Output of a DFT surrogate:

Calculations on the (20-21) surface of CaMn2Sb2 (space group P-3m1) (from the bulk band edges) with ML-r2SCAN+rVV10 yield an ionization potential of 3.93 eV.